Approximate values: calculated results with some random noise added.

The value we adopt for the approximate HSE06 E_bind (positive = bound) for neutral defects of a nearest-neighbor V_{S}–V_{Mo} pair in 2H-MoS2 (P6_3/mmc) is about 2.1 eV.
Within the approximate HSE06 approximation, the E_bind (positive = bound) for neutral defects for N on O's site next to Sr on Hf's site in HfZrO4 (Pc, an ordered alloy) takes the value 2.10 eV.
Going by approximate HSE06, the E_bind (positive = bound) for neutral defects for a nearest-neighbor F_{i}–Ca_{Hf} pair in m-HfO2 (remark: Ca_Hf–F_i(-1) can rearrange into a lower defect; the host may rearrange around Ca_Hf–F_i(-1); Ca_Hf–F_i can rearrange into a lower defect; the host may rearrange around Ca_Hf(0); the host may rearrange around F_i(0); F_i can rearrange into a lower defect) should be about 0.93 eV.
Question: For a nearest-neighbor Mg_{Zn}–Ga_{Zn} pair in wurtzite ZnO, what is the E_bind (positive = bound) for neutral defects in approximate HSE06? Answer: -0.40 eV.
The approximate HSE06 result for the E_bind (positive = bound) for neutral defects of C on N's site next to Ga on Al's site in wurtzite AlN (P63mc) is 0.31 eV.
Checked the approximate HSE06 E_bind (positive = bound) for neutral defects for a nearest-neighbor V_{O}–V_{Hf} pair in monoclinic HfO2 (remark: the host may rearrange around v_Hf–v_O(0); the host may rearrange around v_Hf(0)) and got 6.34 eV.
